Rough figures, taken from calculations and perturbed at random

compound; space group; system; functional; remark; result
HfZrO4; -; 0 state of interstitially diffusing Zn, ordered ferroelectric; approximate r2SCAN; -; kinetic barrier to long-range diffusion (along [1 0 0]) 1.75 eV
NiSi; -; Zr(Ni) diffusing via V(Ni), orthorhombic; approximate r2SCAN; -; rate-limiting migration barrier (along [0 1 0]) 2.2 eV
HfO2; Pca21; Ag migration by the interstitial mechanism, polar orthorhombic, charge +1; approximate HSE06; -; energy barrier for diffusion (excluding formation) (along [0 0 1]) 1.38 eV
Ge; -; mobile interstitial Si [0], diamond-cubic; approximate HSE06; -; migration energy (in all three dimensions) 0.66 eV
rhombohedral YOF; -; interstitial He [0]; approximate HSE06; -; hopping barrier for long-range diffusion (within the (0 0 1) plane) 1.56 eV
SiC; F-43m; Cl_i(-1), 3C; approximate r2SCAN; At the lowest form or the saddle a carrier is only weakly bound, and spreads over much of the supercell; migration barrier (in all three dimensions) 1.88 eV
silicon; -; vanadium interstitial migration, q = +2, unpaired electrons: 3; approximate r²SCAN; -; migration barrier for 3D diffusion 1.63 eV
Si3N4; P63/m; In migration by the interstitial mechanism, β-phase, charge +1; approximate HSE06; -; kinetic barrier to long-range diffusion (along [0 0 1]) 0.4 eV
BN; P63/mmc; phosphorus migration by the vacancy mechanism, hexagonal, on N's site, paired with a vacancy of N, charge +1; approximate r2SCAN; -; migration enthalpy (within the (0 0 1) plane) 5.02 eV
ZnSe; -; +1 state of H in interstitial configuration, zinc-blende; approximate HSE06; -; activation energy for migration (in all three dimensions) 1.15 eV
InP; F-43m; Sb_int carrying total charge +3, zinc-blende; approximate r2SCAN; -; hopping barrier for long-range diffusion (in all three dimensions) 1.38 eV
SrTiO3; -; diffusing Ge interstitials in the +4 charge state, tetragonal; approximate r2SCAN; -; hopping barrier for long-range diffusion (in all three dimensions) 0.53 eV